* In$_{2}$Fe$_{3}$Ag$_{8}$Sb$_{4}$Se (R$\bar{3}$m, no. 166): ML-DFT-r2SCAN bulk resistivity at room temperature 62 uOhm cm
* Na$_{3}$Pt$_{7}$As$_{2}$ (R$\bar{3}$m, no. 166): ML-DFT-r2SCAN bulk resistivity at room temperature 37.4 uOhm cm
* TaIn$_{7}$ (P$\bar{6}$m2, no. 187): ML-DFT-r2SCAN bulk resistivity at room temperature 40.5 uOhm cm
* CaAlZn$_{2}$ (P4/mmm, no. 123): ML-PBEsol + SOC bulk resistivity at room temperature 12.6 uOhm cm
* CrNiB$_{3}$ (Cmcm, no. 63): ML-DFT-r2SCAN bulk resistivity at room temperature 25.1 uOhm cm
* La$_{4}$Mg$_{3}$Co$_{3}$Si$_{13}$ (P4/mmm, no. 123): ML-DFT-PBEsol bulk resistivity at room temperature 54 uOhm cm
* ScRh2Sb (I4/mmm): ML-DFT-r2SCAN bulk resistivity at room temperature 26.5 uOhm cm
* BiRhGe3 (I4mm): ML-DFT-r2SCAN bulk resistivity at room temperature 32.4 uOhm cm
* Ta3Ge (P-4m2): ML-PBEsol + SOC bulk resistivity at room temperature 208 uOhm cm
* FeNi$_{3}$GeIr$_{10}$Ru$_{7}$ (I4/mmm, no. 139): ML-DFT-r2SCAN bulk resistivity at room temperature 29.7 uOhm cm
* tetragonal Ni<sub>24</sub>TbB<sub>10</sub>As (P4/mmm, No. 123): ML-DFT-r2SCAN bulk resistivity at room temperature 29.1 uOhm cm
* FeCo$_{6}$Ge (P$\bar{6}$m2, no. 187): ML-DFT-PBEsol bulk resistivity at room temperature 22.9 uOhm cm
* RaPdO (Pmma, no. 51): ML-DFT-PBEsol bulk resistivity at room temperature 34.7 uOhm cm
* Zr$_{16}$B$_{3}$C$_{3}$O$_{4}$ (P4$_{2}$/mnm, no. 136): ML-DFT-r2SCAN bulk resistivity at room temperature 78 uOhm cm
* DyPtZnGe$_{2}$ (I$\bar{4}$m2, no. 119): ML-DFT-r2SCAN bulk resistivity at room temperature 24.9 uOhm cm
* TiBeBPt (Fd$\bar{3}$m, no. 227): ML-DFT-r2SCAN bulk resistivity at room temperature 49 uOhm cm
* HfTi$_{4}$In$_{3}$ (P6$_{3}$/mcm, no. 193): ML-DFT-r2SCAN bulk resistivity at room temperature 95 uOhm cm
* La$_{3}$Al (Pm$\bar{3}$m, no. 221): ML-DFT-r2SCAN bulk resistivity at room temperature 125 uOhm cm
* LaMn$_{2}$Ge (R$\bar{3}$m, no. 166): ML-DFT-r2SCAN bulk resistivity at room temperature 101 uOhm cm
* Pt$_{4}$Si (P4/nmm, no. 129): ML-PBEsol + SOC bulk resistivity at room temperature 12.8 uOhm cm
* Ca8PtIn2 (C2/m): ML-DFT-r2SCAN bulk resistivity at room temperature 72 uOhm cm
* HoBa4 (Imma): ML-DFT-r2SCAN bulk resistivity at room temperature 98 uOhm cm
* Sr$_{2}$PdGeAs$_{2}$ (P$\bar{6}$m2, no. 187): ML-PBEsol + SOC bulk resistivity at room temperature 52 uOhm cm
* MgHf$_{4}$GaC$_{2}$ (P1, no. 1): ML-DFT-r2SCAN bulk resistivity at room temperature 35.8 uOhm cm
* Nb4Sn3Bi3As2 (R-3m): ML-DFT-r2SCAN bulk resistivity at room temperature 88 uOhm cm
* Hf$_{2}$Sc$_{3}$Cu$_{5}$Pd$_{2}$Pt$_{3}$ (P312, no. 149): ML-DFT-r2SCAN bulk resistivity at room temperature 31.3 uOhm cm
* Ba$_{7}$AgAu$_{4}$ (Cm, no. 8): ML-DFT-r2SCAN bulk resistivity at room temperature 89 uOhm cm
* Ca$_{3}$La$_{2}$Ni$_{7}$ (R3m, no. 160): ML-DFT-r2SCAN bulk resistivity at room temperature 48 uOhm cm
* Pt$_{5}$Hg$_{3}$ (P4/mmm, no. 123): ML-PBEsol + SOC bulk resistivity at room temperature 15.5 uOhm cm
* YTiC (Cmcm): ML-DFT-r2SCAN bulk resistivity at room temperature 34.3 uOhm cm
* Mn$_{4}$Zn$_{3}$Zr (Amm2, no. 38): ML-DFT-r2SCAN bulk resistivity at room temperature 82 uOhm cm
* As$_{3}$Sn$_{2}$ (Pm, no. 6): ML-DFT-r2SCAN bulk resistivity at room temperature 42.7 uOhm cm